Properties predicted by machine learning for materials that may not exist:

ML-r2SCAN+rVV10 run on CdIn6SnTe8Po4 (space group P1) finished: enthalpy of formation = -0.34 eV/atom
ML-DFT (r2SCAN) run on Y3Ir7Cu2 (space group R-3m) finished: enthalpy of formation = -0.64 eV/atom